# Predictions of a model fitted to DFT for possibly hypothetical materials (not simulated directly)

Within ML-r2SCAN+rVV10, rhombohedral KLaS2(0001)/monoclinic Te2O5(001) (remark: this method failed a lab check) is found to have a work of separation of 0.42 J/m². Within ML-DFT-r2SCAN, a neutral Au vacancy in Au2Sb in P4/nmm (Au-rich) is found to have a formation energy of 0.14 eV. a NiTe2 contact to 1L Bi2Te3 was studied in ML-r2SCAN+rVV10, where its unrelaxed work of separation equals 0.29 J/m². Within ML-r2SCAN+U, Zn3Mn2Si4O14 in C2/c is found to have a shear modulus of 48.7 GPa. Within ML-r2SCAN+rVV10, orthorhombic Sc2Te3(001)/cubic BaS(100) (remark: this method failed a lab check) is found to have a work of separation of 0.56 J/m². Ti(VO)2(PO4)2 in P2_1/c was studied in ML-r2SCAN+U, where its shear modulus equals 67 GPa. Within ML-DFT-HSE06, phosphorus substituting for oxygen (P_O) in CsCdAsO4 in P2_1/m (remark: further charges may be stable) is found to have a transition level above valence band (+1/0) of 2.87 eV. Within ML-r2SCAN, from the Fermi surface, MgSc2N3 in Immm is found to have a mean plasma frequency of 3.52 eV. Within ML-DFT-r2SCAN, TaV2 on In2AsP(001) is found to have an interface energy of -0.18 J/m². the orthorhombic BaCO3(100)/tetragonal Ba2CaWO6(001) heterojunction was studied in ML-r2SCAN+rVV10 with HSE06 band edges, where its valence offset (film less substrate) equals -0.33 eV. Within ML-DFT-HSE06, Ba2CaCuNi2F14 in Cc is found to have an estimated band gap of 1.45 eV. the interface of β-Al0.25In0.5Ga1.25O3 with β-(In0.125Ga0.875)2O3 on β-Al0.25Ga1.75O3(010) was studied in an ML model of a dielectric-dependent hybrid + spin-orbit coupling (remark: this method failed a lab check), where its hole barrier from the first layer into the second equals 0.19 eV. Within ML-r2SCAN+rVV10, orthorhombic InGaN2(100) [wurtzite (11-20)]/orthorhombic Ca2Sn(100) (remark: this method failed a lab check) is found to have a work of separation of 1.79 J/m². P0.77La0.23O2.27 glass was studied in ML-r2SCAN with HSE06's shift (remark: a learned potential made the glass; this method failed a lab check), where its estimated Tauc gap equals 6.94 eV. Within ML-DFT-PBEsol, Er2Mo7Ir5Pt2O16 in P4/mmm is found to have a formation energy of -1.55 eV/atom. Te0.86Co0.14 glass was studied in ML-r2SCAN+rVV10 (remark: a learned potential made the glass), where its Young's modulus equals 22.5 GPa. Within ML-HSE06 + spin-orbit coupling, the interface of InGaAs (81.25% In) with ZnCdS (75% Zn) on Ge(001) (remark: this method failed a lab check) is found to have a hole barrier from the first layer into the second of 1.59 eV. the interface of InAlAs (43.75% In) with GaPSb (18.75% Sb) on GaAs(110) was studied in ML-HSE06 + spin-orbit coupling (remark: this method failed a lab check), where its electron barrier from the first layer into the second equals 0.20 eV. Within ML-r2SCAN+U, AuTeF3 in P2_12_12_1 is found to have an estimated band gap of 2.05 eV. Within ML-DFT-r2SCAN, InGe2Si4Sb in P-421c (temperature: 300) is found to have a mean lattice thermal conductivity with one isotope of each element at 300 K by the Boltzmann equation in r2SCAN of 32.1 W/(m K). Sn(100) deposited on orthorhombic perovskite-structured NaTaO3(001) was studied in ML-r2SCAN+rVV10 (remark: this method failed a lab check), where its work of separation equals 0.53 J/m². Within ML-DFT-r2SCAN, the (301) facet of Ca6Zn2HgN3 in I4/mmm is found to have a surface energy of 0.75 J/m2. Within ML-r2SCANh, Lu2Zn2O5 in P4_2/m is found to have an electronic permittivity of 3.86. InAs0.0625P0.9375/MgS0.5625Te0.4375 on In0.625Ga0.375P(001) was studied in ML-HSE06 + spin-orbit coupling (remark: this method failed a lab check), where its electron barrier from the first layer into the second equals 0.84 eV. SiNiZn in C2/m was studied in ML-DFT-r2SCAN, where its bulk modulus equals 142 GPa. Ca5MnO6 in Iba2 was studied in ML-DFT-r2SCAN, where its formation energy equals -2.99 eV/atom. Within ML-DFT-r2SCAN, a single Fe ↔ Mn site swap in FeMn3 in Pm-3m (charge: 0) is found to have an energy to exchange two nearby atoms of -0.06 eV. Within ML-DFT-r2SCAN, the (0001) facet of Ag3Ga in P6_3/mmc is found to have a surface energy of 0.82 J/m2. Within ML-r2SCAN+rVV10 with HSE06 band edges, Al(111) deposited on orthorhombic perovskite-structured LaScO3(100) is found to have an electron barrier of 1.70 eV. Calcium substituting for selenium (Ca_Se) in Rb2Pd3Se4 in Fddd was studied in ML-r2SCAN+rVV10 with HSE06 band edges (remark: further charges may be stable), where its transition level above valence band (0/-1) equals 1.17 eV. hexagonal V2AlC(0001)/trigonal SiO2(10-10), lattice match 3 was studied in ML-r2SCAN+rVV10 (remark: this method failed a lab check), where its work of separation equals 3.56 J/m². amorphous Te25Sb17S58 was studied in ML-r2SCAN with HSE06's shift (remark: a learned potential made the glass; this method failed a lab check), where its estimated Tauc gap equals 1.16 eV.